Q: What does ML-RPBE give for the (100) surface of Ni5Pt6Sb [Immm]?
A: The adsorption energy of H by RPBE is -0.40 eV.